Slide 4: GaH19C6N2 at a glance
ML-estimated volume per atom V₀: 9.37 Å³/atom